* TlZn₂F₁₂ [No. 2]: ML-r²SCAN+U+rVV10 and HSE06 n 1.73
* HfTiMoO₆ [No. 63]: ML-HSE06 n 2.37
* Ba₂Pu₂BiOsO₉ [No. 4]: ML-HSE06 n 2.44
* KNaMn₂Si₄O₁₂ [No. 12]: ML-HSE06 n 1.67
* NiTh₂S₅ [No. 15]: ML-r²SCAN and HSE06 n 2.80
* CuMoSnS4 [Imma]: ML-HSE06 n 3.09
* CaZn(SO₄)₂ [No. 148]: ML-HSE06 n 1.666
* SrP₂ [No. 14]: ML-r²SCAN and r²SCAN+rVV10 n 2.90
* lanthanum niobate (LaNbO₄) [No. 7]: ML-r²SCAN and PBEsol+U n 2.30
* cobalt dioxide (CoO₂) [No. 227]: ML-HSE06 n 2.74
* Cs₅Se₂I [No. 140]: ML-r²SCAN and r²SCAN+rVV10 n 1.88
* HfGeTe3 [Pnma]: ML-HSE06 n 3.42
* Ba₃V₃ZnAgO₁₂ [No. 4]: ML-HSE06 n 1.87
* CaAl₂ThO₆ [No. 4]: ML-HSE06 n 1.94
* KBa₃Nb₃Ge₃S₃O₂₆ [No. 2]: ML-r²SCAN, of the electrons alone, at long wavelengths n 1.77
* BiRuO₄ [No. 63]: ML-HSE06 n 3.09
* Sc2Sn2Hg2O9 [P21]: ML-HSE06 n 2.12
* K₆HgSe₄ [No. 186]: ML-r²SCAN and r²SCAN+rVV10 n 1.99
* Lu₃O₃Se [No. 148]: ML-r²SCAN, of the electrons alone, at long wavelengths n 2.69
* RbCu₃In₂O₅ [No. 63]: ML-HSE06, of the electrons alone, at long wavelengths n 2.04
* NiLuSeO₆ [No. 102]: ML-r²SCAN+U and HSE06 n 2.40
* Mn2Cu3Pt6O17 [P-42m]: ML-HSE06 n 2.56
* Ba₆Hf₉Sn₃N₂₀ [No. 148]: ML-r²SCAN n 2.69
* AcBO₃ [No. 62]: ML-HSE06 n 1.79
* CsZnP7 [P1]: ML-r²SCAN, of the electrons alone, at long wavelengths n 2.63
* LiFeAs₂O₇ [No. 5]: ML-HSE06 n 1.85
* Ba₂Cd(NdO₃)₂ [No. 2]: ML-HSE06 n 1.97
* Cs2RbYF6 [Fm-3m]: ML-HSE06 n 1.429
* Ca3Ti2O7 [I4/mmm]: ML-HSE06 n 2.14
* KBe3Zn2P9 [R3]: ML-r²SCAN, of the electrons alone, at long wavelengths n 2.86
* CsCdVO₄ [No. 63]: ML-r²SCAN n 1.87
* Zn2In3GaO8 [R-3m]: ML-HSE06, on the structure from r²SCAN+U, of the electrons alone, at long wavelengths n 1.97